| compound | space group | theory | mean sound velocity v_m [km/s] |
|---|---|---|---|
| Rh₂S₃Si₃ | R3̄ | ML-r²SCAN | 4.73 |
| SrAsF5 | Pbcm | ML-r²SCAN | 2.48 |